{"compound": "(10-14) rhombohedral GaAlO3 surface", "space_group": "R-3c, rhombohedral", "method": "an ML model of the study of adsorption in HSE06 (starting from r2SCAN's structures)", "H2O adsorption energy (HSE06) [eV]": -1.25}
{"compound": "(02-21) trigonal TaGe16Ru surface", "space_group": "P-3m1, trigonal", "method": "ML-RPBE", "DFT (RPBE) adsorption energy for S* [eV]": -0.89}
{"compound": "(1 0 0) triclinic GeLa2Ga6 surface", "space_group": "P1, triclinic", "method": "an ML model of the study of adsorption in HSE06 (starting from r2SCAN's structures)", "hybrid-DFT (HSE06) adsorption energy for *O [eV]": -1.26}
{"compound": "(0 1 0) orthorhombic ordered Zr1.5Ti0.5Zn surface", "space_group": "Cmmm, orthorhombic", "method": "an ML model of the study of adsorption in HSE06 (starting from r2SCAN's structures)", "hybrid-DFT (HSE06) adsorption energy for *H [eV]": -1.08}